Surrogate-model predictions

Si, pair made of a nitrogen interstitial defect and a nickel interstitial defect; ML-predicted DFT-HSE06; complex binding energy (N$_\text{i}$ (q = +1) + Ni$_\text{i}$ (q = 0) ⇌ (N$_\text{i}$–Ni$_\text{i}$) (q = +1), positive = bound): 0.76 eV
cubic diamond (C), pair made of a barium substitutional and a potassium interstitial defect; ML-estimated DFT-HSE06; complex binding energy (Ba$_\text{C}$ (q = -1) + K$_\text{i}$ (q = +1) ⇌ (Ba$_\text{C}$–K$_\text{i}$) (q = 0), positive = bound): 2.74 eV
beta-Ga$_2$O$_3$ (space group C2/m), pair made of a beryllium-on-gallium substitution and a strontium-on-gallium substitution; ML-DFT-HSE06 (remark: shallow levels aren't counted); E(0/+1) - E$_{VBM}$: 0.68 eV
A-La$_2$O$_3$, pair made of a carbon-on-lanthanum substitution and a scandium-on-lanthanum substitution; ML-DFT-HSE06 (remark: shallow levels aren't counted); E(-5/-3) - E$_{VBM}$: 4.38 eV